Surrogate-model predictions

Task: estimate the ML-estimated r2SCAN+rVV10 result for Pm-3n Mo3Si(110) on Pm-3m Ni3Ge(110).
Answer: interfacial work of separation 5.09 J/m²

Q: What does ML-estimated r2SCAN+rVV10 give for R-3m As(0001) on P212121 KAs(010) (remark: this method failed a lab check: work of separation)?
A: The interfacial work of separation is 0.32 J/m².

Q: What does ML-estimated r2SCAN+rVV10 give for a hexagonal NbSe2(0001)/cubic Tl2PtCl6(111) junction (remark: this method failed a lab check: work of separation)?
A: The interfacial work of separation is 0.32 J/m².

Task: estimate the ML-estimated r2SCAN+rVV10 result for Be(0001)/V2O5(001) (remark: this method failed a lab check: a work of adhesion's change between two substrates).
Answer: interfacial work of separation 2.01 J/m²

Task: estimate the ML-estimated r2SCAN+rVV10 result for Amm2 BaTiO3(100) on Pbca PdS2(001).
Answer: interfacial work of separation 0.7 J/m²

Task: estimate the ML-estimated r2SCAN+rVV10 result for Immm V3B4(110) on Fm-3m ThSe(100).
Answer: interfacial work of separation 2.51 J/m²

Q: What does ML-estimated r2SCAN+rVV10 give for a cubic ScPd3(110)/hexagonal Ti2AlC(0001) junction?
A: The interfacial work of separation is 4.39 J/m².

Task: estimate the ML-estimated r2SCAN+rVV10 result for an InSe(0001) (P-6m2)/cubic RbI(110) junction.
Answer: interfacial work of separation 0.18 J/m²

Task: estimate the ML-estimated r2SCAN+rVV10 result for a rhombohedral RbIO3(11-20)/monoclinic Ga2Se3(010) junction.
Answer: interfacial work of separation 0.56 J/m²

Q: What does ML-estimated r2SCAN+rVV10 give for a cubic Mo3Si(100)/HfO2(001) (Pbca) junction (remark: this method failed a lab check: work of separation)?
A: The interfacial work of separation is 2.22 J/m².

Task: estimate the ML-estimated r2SCAN+rVV10 result for an orthorhombic Na3AgO2(001)/PbFCl-type CaHBr(001) junction.
Answer: interfacial work of separation 0.25 J/m²

Task: estimate the ML-estimated r2SCAN+rVV10 result for a hexagonal Tm(0001)/tetragonal AuI(001) junction (remark: this method failed a lab check: work of separation).
Answer: interfacial work of separation 1.82 J/m²